ML-r²SCAN predicts that Y4IrIn in F-43m has an estimated band gap of 0.00 eV. ML-r2SCAN with HSE06 band edges gives tantalum disulfide on a gallium nitride (0001̄) substrate (remark: this method failed a lab check) an electron barrier of 0.99 eV. ML-GGA-PBEsol gives orthorhombic CoNi₂Te₂ in Ibam a shear modulus of 57 GPa. ML-RPBE gives the (112̄2) facet of hexagonal Ni₃Ga in P6₃/mmc an adsorption energy of O by RPBE of 0.26 eV. ML-HSE06+SOC predicts that a Ge₀.₄₀₆₂₅Si₀.₅₉₃₇₅/Ga₀.₄₃₇₅In₀.₅₆₂₅P heterostructure, strained to Ge (001) (remark: this method failed a lab check) has an electron barrier from the first layer into the second of 0.45 eV. ML-r²SCAN gives monoclinic LiAlSi₂As₄ in Pc (remark: without LO-TO splitting) a highest zone-center phonon of 440 cm-1. ML-r2SCAN+rVV10 gives Sr(111) on Hf-ended SrHfO3(010) (orthorhombic perovskite structure) (remark: this method failed a lab check) a work of separation of 1.41 J/m². ML-r²SCAN predicts that the (201) facet of cubic NiGaON in P2₁3 has an ionization potential of 5.05 eV. ML-HSE predicts that rhombohedral Ba₂CaSbO₆ in R3̄ has an estimated band gap of 0.00 eV. ML-DD-RSH-CAM gives selenium on the tellurium site (Se_Te) in tetragonal Li₈Te₂SeS in I4/mmm (remark: further charges may be stable) a transition level above valence band (0/-1) of 3.64 eV. ML-r²SCAN predicts that the (100) surface of Ba3Mn3N5 in P-1 (from the bulk band edges) has an ionization potential of 2.04 eV. ML-r²SCAN gives the (100) facet of orthorhombic MgCr₂Ni₃IrO₁₃ in Cmce (from the bulk band edges) an ionization potential of 6.89 eV. ML-r2SCAN+rVV10 with HSE06 band edges gives barium stannate (100) with a lutetium nitride (100) overlayer a valence offset (film less substrate) of 2.42 eV. ML-r2SCAN with HSE06's shift gives 61ZrO₂·20.3TiO₂·7Nb₂O₅·11.8PbO glass (remark: a learned potential made the glass; this method failed a lab check) an estimated Tauc gap of 4.09 eV. ML-r2SCAN+rVV10 predicts that Zn and Te on each other's sites in monoclinic zinc telluride in P2₁/c (charge: 0) has an energy to exchange two nearby atoms of 4.37 eV. ML-LDA gives tetragonal Sc₃Co₂Mo₄Sn₃ in I4/mmm a bulk modulus of 151 GPa.